These calculated values have been blurred a little, so none is exact

* alpha-Al2O3 (R-3c), nearest-neighbor pair of yttrium at an aluminum site and a titanium atom occupying an aluminum site: approximate HSE06 transition level above valence band (-1/-2) 8.06 eV